Surrogate-model predictions

Compound & Functional & Remark & Interface separation energy [J m-2] \\
\hline
I4/mcm Pt3Ge(101) on P63/mmc Sc2O2S(0001) & surrogate r²SCAN+rVV10 & this method failed a lab check: work of separation & 0.85 \\
NbGa3(101)/RbN3(100) & surrogate r²SCAN+rVV10 & this method failed a lab check: work of separation & 0.82 \\